Surrogate-model predictions

compound  functional  remark  work of separation [J/m²]
P21/c Sr2B2O5(100) on P-3m1 Cs2PtC2(10-10)  estimated r²SCAN+rVV10  -  0.5
tetragonal In(110) deposited on tetragonal NbPd3(112)  estimated r²SCAN+rVV10  -  2.6
hexagonal Pt2Ge(10-10) deposited on cubic Cr3Si(100)  estimated r²SCAN+rVV10  -  4.3
cubic ThTe(110) deposited on tetragonal CaZnF4(101)  estimated r²SCAN+rVV10  this method failed a lab check: work of separation  1.7
CoAl(110) on B2O3(01−11) (trigonal boria structure)  estimated r²SCAN+rVV10  this method failed a lab check: a work of adhesion's change between two substrates  0.4
cubic ZrB12(111) deposited on hexagonal Zr3Al3C5(0001)  estimated r²SCAN+rVV10  -  3.2
V(110)/Al-terminated Ta2AlC(0001) (211 MAX type)  estimated r²SCAN+rVV10  this method has passed no lab check, and failed one on pairs that react  4
tetragonal SrGa4(112) deposited on orthorhombic PtO2(110)  estimated r²SCAN+rVV10  this method failed a lab check: work of separation  3.3
orthorhombic Cu2CdSiSe4(010) deposited on rhombohedral Bi2Te3(0001)  estimated r²SCAN+rVV10  -  0.2
Fm-3m Li3Sb(111) on I4/mmm Ca4As2O(101)  estimated r²SCAN+rVV10  -  1
cubic LaPt2(100) deposited on cubic ThN(100)  estimated r²SCAN+rVV10  -  2.2
Pm-3m VTc(100) on I4/m Ta4N5(001)  estimated r²SCAN+rVV10  -  5.5